Machine-learning estimates, not calculations

When an O_C substitution beside cadmium replacing a carbon atom in 4H-SiC is calculated with surrogate HSE06 (remark: shallow levels aren't counted), the +2/+1 ionization level above the VBM is 0.65 eV.
We ran ML-estimated HSE06 on Ge on Ga's site next to interstitial Ni in wurtzite GaN (remark: shallow levels aren't counted) and found that its ε(+3/+2) − E_V is 0.22 eV.
We ran estimated HSE06 on Lu at a Hf site next to N substituting for O in monoclinic HfO2 (remark: shallow levels aren't counted) and found that its transition level above valence band (+1/-2) is 2.08 eV.
We ran surrogate HSE06 on As on O's site next to Si on Al's site in alpha-Al2O3 (R-3c) (remark: shallow levels aren't counted) and found that its +5/+4 thermodynamic level (from VBM) is 0.27 eV.
We ran surrogate HSE06 on the Al_Si substitutional defect immediately neighbouring Na at an interstitial site in β-Si3N4 (P63/m) (remark: shallow levels aren't counted) and found that its ε(+1/0) above the valence band maximum is 0.02 eV.
When the nearest-neighbour pair of the Co interstitial and an extra Co atom between lattice sites in diamond-cubic Ge (Fd-3m) is calculated with estimated HSE06 (remark: shallow levels aren't counted), the transition level above valence band (+2/0) is 0.66 eV.
When a nearest-neighbor pair of a Zn_Zr substitution and Mn at a Hf site in HfZrO4 (Pc) (an ordered alloy) is calculated with ML-predicted HSE06 (remark: shallow levels aren't counted), the transition level above valence band (+3/+2) is 0.39 eV.
When the As-on-Y substitution with Be substituting for Y as its nearest neighbour in bixbyite Y2O3 is calculated with ML-predicted HSE06 (remark: shallow levels aren't counted), the energy of the +2/+1 transition above the valence band top is 0.94 eV.